{"compound": "Ir2CuO5", "space_group": "No. 4", "system": "Vac_O migration, path: the easiest", "method": "ML-r2SCAN on a learned potential's paths", "activation energy for migration [eV]": 1.88}
{"compound": "Al4MgS7", "space_group": "No. 216", "system": "Mg_i diffusion, ion charge: 1, path: the easiest", "method": "ML-HSE06 on a learned potential's paths", "activation energy for migration [eV]": 0.84}
{"compound": "Fe5Ge3", "space_group": "No. 15", "system": "Vac_Fe migration, path: the easiest", "method": "ML-r2SCAN on a learned potential's paths", "activation energy for migration [eV]": 1.12}
{"compound": "Y5Ge3O", "space_group": "No. 193", "system": "Vac_O migration, path: the easiest", "method": "ML-r2SCAN on a learned potential's paths", "activation energy for migration [eV]": 2.00}
{"compound": "CaO (burnt lime)", "space_group": "No. 225", "system": "Ca_i diffusion, ion charge: 2, path: the easiest", "method": "ML-HSE06 on a learned potential's paths", "activation energy for migration [eV]": 0.76}
{"compound": "Bi2O2Se (bismuth oxyselenide)", "space_group": "No. 58", "system": "Vac_O migration, ion charge: -2, path: the easiest", "method": "ML-r2SCAN on a learned potential's paths", "activation energy for migration [eV]": 0.34}
{"compound": "SnIn11La2TeS16", "space_group": "No. 141", "system": "Te_i diffusion, path: the easiest", "method": "ML-r2SCAN on a learned potential's paths", "activation energy for migration [eV]": 0.62}
{"compound": "Ca4S3Se", "space_group": "P-43m", "system": "Ca migration by the interstitial mechanism, charge: 2, path: the easiest", "method": "ML-r2SCAN+rVV10 on a learned potential's paths", "activation energy for migration [eV]": 0.86}